Compound; Theory; Remark; Conduction-band offset (second layer minus the first layer) [eV]
YLuO3/PbTiO3 heterojunction (substrate: K0.5Ag0.5TaO3(001)); an ML model of a dielectric-dependent hybrid with spin–orbit coupling; this method failed a lab check; -3.31
β-(Al0.375Ga0.625)2O3/β-(In0.125Ga0.875)2O3 heterojunction (substrate: β-In0.25Ga1.75O3(010)); an ML model of a dielectric-dependent hybrid with spin–orbit coupling; this method failed a lab check; -0.91
β-Al0.5In0.25Ga1.25O3/β-(Al0.25Ga0.75)2O3 heterojunction (substrate: β-Al0.25Ga1.75O3(010)); an ML model of a dielectric-dependent hybrid with spin–orbit coupling; this method failed a lab check; 0.28
CaTiO3/YLuO3 heterojunction (substrate: Ba0.5Sr0.5TiO3(001)); an ML model of a dielectric-dependent hybrid with spin–orbit coupling; this method failed a lab check; 3.10